orthorhombic Ti12Sb3Te(1 0 0) surface (Pmmm) was studied in an ML model of the study of adsorption in HSE06+D4 (starting from r2SCAN's structures), where its adsorption energy ΔE_Cl calculated with HSE06+D4 equals -3.16 eV.
the In0.625Al0.375As0.8125P0.1875/InP0.3125Sb0.6875 interface on a (001) GaSb substrate was studied in ML-HSE06 + spin-orbit coupling (remark: this method failed a lab check), where its CBO (InP0.3125Sb0.6875 relative to In0.625Al0.375As0.8125P0.1875) equals -0.05 eV.
the Nb2AgS4 bilayer was studied in ML-r2SCAN+rVV10 (remark: this method failed a lab check), where its energy per unit area required to separate the layers equals 0.406 J/m2.
triclinic SrCaCdP2O8(0 0 1) surface (P-1) (from the bulk band edges) was studied in ML-HSE06, where its VBM depth below vacuum equals 7.34 eV.
the P4_2/nmc ZrO2(001)/F-43m InP(111)B interface was studied in ML-r2SCAN+rVV10 with HSE06 band edges, where its VBO (ZrO2 relative to InP) equals -3.63 eV.
Within ML-r2SCAN with HSE06 band edges, a lanthanum-for-strontium substitution (La_Sr) in trigonal Sr5B5As3P2O25 (P3_121) (at the allowed chemical potentials that minimize its formation energy) (remark: further charges may be stable) is found to have a formation energy with the Fermi level at midgap of 0.52 eV.
rhombohedral Ti2Ga3Zn2 (R-3m) was studied in ML-r2SCAN, where its E_form equals -0.32 eV atom⁻¹.
Within ML-LDA, orthorhombic La2Ni3Cu (Fmmm) is found to have a bulk modulus K of 100 GPa.
rhombohedral HfGa2Se6 (R3) was studied in ML-r2SCAN+rVV10, where its effective mass of holes equals 1.30 m₀.
monoclinic Sr2NpVO6 (P2_1/c) was studied in ML-r2SCAN, where its E_form equals -3.21 eV atom⁻¹.
Within an ML model of the study of adsorption in HSE06 (starting from r2SCAN's structures), the (10-10) surface of SrYHf2Zr2Nb2 (P-62m) is found to have an E_ads(O) from HSE06 of -3.22 eV.
Within ML-r2SCAN+rVV10 with HSE06 band edges, a vacancy on the silicon sublattice (V_Si) in triclinic HfZr2Si3S12 (P1) (at the allowed chemical potentials that minimize its formation energy) (remark: further charges may be stable) is found to have a formation energy with the Fermi level at midgap of 2.05 eV.
Within ML-r2SCAN+rVV10, amorphous Si64N14C22 at 2.272 g/cm³ (remark: a learned potential made the glass) is found to have a formation energy E_f of 0.07 eV atom⁻¹.
Within ML-HSE06, monoclinic KTl2UBr8 (P2/m) is found to have a predicted VBM–CBM gap of 1.44 eV.
Within ML-r2SCAN, tetragonal WMnRh2 (I4/mmm) is found to have a plasma frequency ωp of 4.55 eV.
amorphous TiO2–Lu2O3–B2O3 (64.9 mol% TiO2, 29.7 mol% Lu2O3, 5.4 mol% B2O3) was studied in ML-r2SCAN with HSE06's shift (remark: a learned potential made the glass; this method failed a lab check), where its predicted Tauc-plot optical bandgap equals 4.29 eV.
A neutral In vacancy in ScIn3O6 (P21/c) (In-rich) was studied in ML-r2SCAN+U, where its formation energy equals 8.40 eV.
Within ML-r2SCAN, a neutral vacancy on the nitrogen sublattice (V_N) in monoclinic MgB3C2N (C2/c) (N-rich conditions) is found to have a formation energy of 6.15 eV.
A single O ↔ Os site swap in tetragonal OsO2 (P4_2/mnm) (charge: 0) was studied in ML-r2SCAN, where its defect formation energy E_form of a closely spaced antisite pair equals 7.65 eV.
cubic Cs3Sb (Fm-3m) was studied in ML-r2SCAN and r2SCAN+rVV10, where its optical dielectric constant equals 6.70.
amorphous Si0.63Ta0.31Al0.06O1.25N0.59 was studied in ML-r2SCAN (remark: a learned potential made the glass), where its energy of formation equals -2.23 eV atom⁻¹.
Pnnm PtGe2(110) on a Fdd2 Ba3P4(110) substrate was studied in ML-r2SCAN+rVV10 with HSE06 band edges (remark: this method failed a lab check), where its n-type SBH equals 0.41 eV.
Within ML-r2SCAN, triclinic Zn3GaO3N (P-1) (for T = 300 K) is found to have an isotopically pure lattice thermal conductivity of 25.2 W/(m·K).
Within ML-r2SCAN+rVV10, amorphous ZrO2–ZnO–Nb2O5 (70.6 mol% ZrO2, 22.5 mol% ZnO, 7 mol% Nb2O5) (remark: a learned potential made the glass) is found to have an E of 125 GPa.